Neural-network predictions for real and hypothetical materials.

With ML-HSE06 hybrid DFT, we obtain for amorphous Si–Mg–Ta–O (31.19 at.% Si, 2.03 at.% Mg, 0.68 at.% Ta and 66.1 at.% O) (remark: a learned potential made the glass) an estimated Eg including tail states of 5.83 eV. With ML-HSE06 hybrid DFT, we obtain for amorphous ScGeS (atomic ratio Sc:Ge:S = 20:9:71) (remark: a learned potential made the glass) an estimated electronic gap not counting tail states of 2.97 eV. Calculations on amorphous Si71Al24La5 oxide with ML-r2SCAN meta-GGA (remark: a learned potential made the glass) yield an estimated Eg including tail states of 4.47 eV. With ML-r2SCAN meta-GGA, we obtain for amorphous Al–Si–O–N (23.3 at.% Al, 14.9 at.% Si, 56.3 at.% O and 5.6 at.% N) (remark: a learned potential made the glass) an estimated Eg including tail states of 3.79 eV. Calculations on amorphous Si–Mg–Y–O (19.8 at.% Si, 14 at.% Mg, 5 at.% Y and 61.2 at.% O) with ML-r2SCAN meta-GGA (remark: a learned potential made the glass) yield an estimated Eg including tail states of 4.47 eV. With ML-HSE06 hybrid DFT, we obtain for amorphous GaSiAsSe (atomic ratio Ga:Si:As:Se = 9:12:21:58) (remark: a learned potential made the glass) an estimated electronic gap not counting tail states of 2.37 eV. With ML-r2SCAN meta-GGA, we obtain for amorphous Si–Mg–O–N (33.5 at.% Si, 5 at.% Mg, 40.6 at.% O and 20.9 at.% N) (remark: a learned potential made the glass) an estimated Eg including tail states of 3.59 eV. Calculations on amorphous Si–Ta–O (22.9 at.% Si, 8.9 at.% Ta and 68.2 at.% O) with ML-HSE06 hybrid DFT (remark: a learned potential made the glass) yield an estimated Eg including tail states of 5.36 eV. Calculations on amorphous Y–Al–Si–O (16.2 at.% Y, 15.9 at.% Al, 6.6 at.% Si and 61.3 at.% O) with ML-r2SCAN meta-GGA (remark: a learned potential made the glass) yield an estimated Eg including tail states of 4.39 eV. Calculations on amorphous GaSbTe (atomic ratio Ga:Sb:Te = 50:29:21) with ML-HSE06 hybrid DFT (remark: a learned potential made the glass) yield an estimated electronic gap not counting tail states of 1.49 eV. Calculations on amorphous Al–La–Sr–Si–O (18.8 at.% Al, 17.6 at.% La, 2 at.% Sr, 1.6 at.% Si and 59.9 at.% O) with ML-r2SCAN meta-GGA (remark: a learned potential made the glass) yield an estimated Eg including tail states of 4.09 eV. Calculations on amorphous Si–Sc–O–N (22.2 at.% Si, 16.1 at.% Sc, 48.1 at.% O and 13.6 at.% N) with ML-r2SCAN meta-GGA (remark: a learned potential made the glass) yield an estimated Eg including tail states of 3.33 eV.